Estimates for ideal, clean interfaces

hexagonal Be(10-11) on top of tetragonal ZnSnP2(110); ML-predicted r²SCAN+rVV10 (remark: this method failed a lab check: work of separation); work of separation: 1.7 J/m^2
hexagonal Hf(10-11) on top of orthorhombic LaOS(201); ML-predicted r²SCAN+rVV10 (remark: this method failed a lab check: work of separation); work of separation: 3 J/m^2
cubic Co3O4(111) on top of monoclinic Nb2O5(100); ML-predicted r²SCAN+rVV10; work of separation: 1.5 J/m^2
hexagonal YB2(10-11) on top of rutile-type CoF2(100); ML-predicted r²SCAN+rVV10 (remark: this method failed a lab check: work of separation); work of separation: 2.6 J/m^2
F-43m GaAs(100) on Cmcm AgCuS(010); ML-predicted r²SCAN+rVV10; work of separation: 1.7 J/m^2
tetragonal TaO2(110) on top of tetragonal Nb5Se4(110); ML-predicted r²SCAN+rVV10; work of separation: 0.9 J/m^2
cubic ZnSe(110) on top of tetragonal ZnSnP2(110); ML-predicted r²SCAN+rVV10; work of separation: 1.4 J/m^2
Pu2C3-type Y2C3(100) on top of tetragonal CuAu(001); ML-predicted r²SCAN+rVV10; work of separation: 2.6 J/m^2